Machine-learning estimates, not calculations

Q: What does surrogate HSE06 give for Mg on Mo's site next to P on S's site in molybdenite (MoS2) (P63/mmc) (remark: shallow levels aren't counted)?
A: The 0/-1 transition level relative to the CBM (downward) is 1.21 eV.

Task: estimate the ML-predicted HSE06 result for the Cd_Hf-La_Hf pair in monoclinic HfO2 (remark: shallow levels aren't counted).
Answer: transition level below conduction band (0/-1) 4.82 eV

Q: What does ML-HSE06 give for the Te_N-O_i pair in wurtzite AlN (remark: shallow levels aren't counted)?
A: The ε(+2/+1) measured down from the conduction band edge is 4.66 eV.

Task: estimate the surrogate HSE06 result for barium at a zirconium site next to scandium on the zirconium site in baddeleyite (ZrO2) (remark: shallow levels aren't counted).
Answer: CBM-referenced depth of ε(-1/-3) 3.19 eV

Q: What does ML-estimated HSE06 hybrid DFT give for the complex formed by interstitial vanadium and Si on the O site in rutile titanium dioxide (#136) (remark: shallow levels aren't counted)?
A: The trap depth E$_{c}$ − E$_{t}$ (0/+1) is 0.53 eV.

Q: What does ML-predicted HSE06 give for C on Mg's site next to a vacancy of Mg in rock-salt MgO (remark: shallow levels aren't counted)?
A: The 0/-2 transition level relative to the CBM (downward) is 1.44 eV.

Q: What does ML-predicted HSE06 give for Pd in place of one Si atom beside Co replacing a Si atom in diamond cubic Si (Fd-3m) (remark: shallow levels aren't counted)?
A: The ε(+1/0) measured down from the conduction band edge is 0.68 eV.

Task: estimate the estimated HSE06 result for a gallium atom occupying an indium site next to niobium substituting for indium in zinc-blende InP (remark: shallow levels aren't counted).
Answer: +2/+1 transition level relative to the CBM (downward) 0.59 eV

Q: What does surrogate HSE06 give for tin on the indium site beside a Fe_In substitution in bixbyite In2O3 (remark: shallow levels aren't counted)?
A: The +1/0 transition level relative to the CBM (downward) is 0.5 eV.

Task: estimate the ML-estimated HSE06 result for the C_O-Cl_O pair in cuprite Cu2O (remark: shallow levels aren't counted).
Answer: transition level below conduction band (+1/0) 1.52 eV

Q: What does ML-HSE06 give for interstitial Cu next to interstitial Ni in 3C-SiC (remark: shallow levels aren't counted)?
A: The energy of the +1/-1 transition below the conduction band bottom is 0.08 eV.

Task: estimate the surrogate HSE06 result for the 1NN complex of one Mn atom in an interstitial position with the Ga-on-Zn substitution in B4 ZnO (remark: shallow levels aren't counted).
Answer: CBM-referenced depth of ε(+3/+2) 1.46 eV